# A fitted model's guesses for real and hypothetical materials (not calculations)

Within ML-r2SCAN, Sn6 Ti5 Y5 [P6_3/mcm] is found to have a compression modulus of 83 GPa.

Within ML-r2SCAN, melt-quenched amorphous Co71Si6P23 (at.%) (remark: a learned potential made the glass; the modulus is about 15% above a fully relaxed glass's) is found to have a Young modulus of 176 GPa.

B4 Ca3 O12 Pd3 [I-43d] was studied in ML-r2SCAN+rVV10, where its compression modulus equals 109 GPa.

Within ML-r2SCAN+rVV10 with HSE06 band edges, Zr2Si(211) [I4/mcm] on a GaN(100) [F-43m] substrate, coincidence cell 3 (remark: this method failed a lab check) is found to have a Schottky barrier to the conduction band of 0.89 eV.

Within ML-r2SCAN+rVV10, single-layer GaSe/PdTe2 is found to have a rigid work of separation of 0.25 J/m².

In0.375Al0.625As0.1875P0.8125/In0.75Al0.25P on GaAs(001) was studied in ML-HSE06 with spin–orbit coupling (remark: this method failed a lab check), where its valence band offset Ev(In0.375Al0.625As0.1875P0.8125) − Ev(In0.75Al0.25P) equals -0.16 eV.

The (20-1) surface of Ti3Ni7P4 [C2/m] was studied in ML-r2SCAN, where its surface formation energy equals 1.99 J/m².

Al on Ge's site in AgGeSbO5 [C2/c] was studied in ML-r2SCAN with HSE06 band edges (remark: further charges may be stable), where its trap level Et − Ev (0/-) equals 1.14 eV.

ZnTe(110) [F-43m]/AgCoO2(0001) [P6_3/mmc] was studied in ML-r2SCAN+rVV10 with HSE06 band edges, where its valence band offset Ev(ZnTe) − Ev(AgCoO2) equals 0.26 eV.

Within ML-r2SCAN+rVV10, Nb3 S9 Se3 Te4 V9 [I4/mmm] is found to have a formation energy of -1.04 eV per atom.

the InAlSb (In content 12.5%)/InGaP (In content 93.75%) heterojunction, pseudomorphic on GaSb(001) was studied in ML-HSE06 with spin–orbit coupling (remark: this method failed a lab check), where its conduction band offset Ec(In0.9375Ga0.0625P) − Ec(In0.125Al0.875Sb) equals -0.97 eV.

Fm-3m NbC(100) on Pmmn Cu3Sn(001), fit 4 was studied in ML-r2SCAN+rVV10 (remark: this method failed a lab check), where its work per unit area to separate the interface into two free surfaces equals 1.47 J/m².

amorphous Au75P22Fe3 was studied in ML-r2SCAN (remark: a learned potential made the glass; the modulus is about 15% above a fully relaxed glass's), where its Young modulus equals 61 GPa.

Within ML-r2SCAN, the (111) surface of AuSn2P3 [Cc] is found to have a work function Φ of 4.79 eV.

Within ML-r2SCAN+rVV10, the (001) surface of FeAs [Pnma] is found to have a work function Φ of 4.96 eV.

Within ML-r2SCAN+rVV10, monolayer WS2 on CoSi2(111) is found to have a rigid work of separation of 0.36 J/m².